Task: estimate the ML-HSE06 result for the Na4B2O5 (100) surface [Pnna] (from the bulk band edges).
Answer: ionization energy 5.67 eV

Q: What does ML-HSE06 give for the K3MgH5 (100) surface [I4/mcm] (from the bulk band edges)?
A: The ionization energy is 3.96 eV.

Task: estimate the ML-HSE06 result for the NaAg3Te2 (001) surface [C2/m] (from the bulk band edges).
Answer: ionization energy 3.89 eV

Q: What does ML-r²SCAN+rVV10 give for the As2Te2Se (10-14) surface [R-3m] (from the bulk band edges)?
A: The ionization energy is 4.98 eV.

Task: estimate the ML-HSE06 result for the KPd(SO4)2 (102) surface [C2/m] (from the bulk band edges).
Answer: ionization energy 8.67 eV

Q: What does ML-r2SCAN give for the Ba2InF7 (013) surface [P2_12_12_1] (from the bulk band edges)?
A: The ionization energy is 8.34 eV.

Task: estimate the ML-HSE06 result for the Zn2OSe (110) surface [I-42d] (from the bulk band edges).
Answer: ionization energy 6.33 eV

Q: What does ML-r²SCAN+rVV10 give for the RbMg2InTe4 (110) surface [I-42m] (from the bulk band edges)?
A: The ionization energy is 4.69 eV.

Task: estimate the ML-r²SCAN+rVV10 result for the BaCaLa2O5 (11-23) surface [R-3c] (from the bulk band edges).
Answer: ionization energy 4.31 eV

Task: estimate the ML-r2SCAN result for the Rb2Ga2O(LuO3)2 (010) surface [P2_1/c] (from the bulk band edges).
Answer: ionization energy 5.07 eV

Q: What does ML-HSE06 give for the (10-10) surface of CuAlCOF4 [P312] (from the bulk band edges)?
A: The ionization energy is 7.15 eV.

Q: What does ML-r²SCAN+U give for the (101) facet of AgFeO(SeO3) [Pnma] (from the bulk band edges)?
A: The ionization energy is 5.92 eV.

Task: estimate the ML-HSE06 result for the (001) facet of Cu2ScO2(BO3) [Pbam] (from the bulk band edges).
Answer: ionization energy 6.87 eV

Task: estimate the ML-r2SCAN result for the (100) surface of RhAsS [Pca21] (from the bulk band edges).
Answer: ionization energy 5.77 eV

Q: What does ML-r2SCAN give for the (001) surface of Ag2FeScS4 [I41/amd] (from the bulk band edges)?
A: The ionization energy is 5.45 eV.

Q: What does ML-HSE06 give for the TlReO4 (105) surface [I4_1/amd] (from the bulk band edges)?
A: The ionization energy is 7.79 eV.

Q: What does ML-r²SCAN+U give for the (010) surface of Na3NbF6 [P21/c] (from the bulk band edges)?
A: The ionization energy is 4.24 eV.

Task: estimate the ML-HSE06 result for the Y2ScZrO5N (103) surface [Pmm2] (from the bulk band edges).
Answer: ionization energy 5.22 eV

Q: What does ML-r2SCAN give for the (111) surface of BaBi2O6 [Fddd] (from the bulk band edges)?
A: The ionization energy is 7.12 eV.

Task: estimate the ML-HSE06 result for the C12H10O4S2 (112) surface [P-1] (from the bulk band edges).
Answer: ionization energy 6.13 eV

Task: estimate the ML-r2SCAN result for the (10-10) surface of GeAs2O7 [P63/m] (from the bulk band edges).
Answer: ionization energy 10.38 eV

Task: estimate the ML-HSE06 result for the NbZn4In2SbN8 (20-1) surface [P-1] (from the bulk band edges).
Answer: ionization energy 5.94 eV

Q: What does ML-r2SCAN give for the (10-17) surface of NaNdTe2 [R-3m] (from the bulk band edges) (remark: 4f levels left out)?
A: The ionization energy is 4.87 eV.

Q: What does ML-r2SCAN give for the (110) surface of NaScSi2O6 [C2/c] (from the bulk band edges)?
A: The ionization energy is 7.68 eV.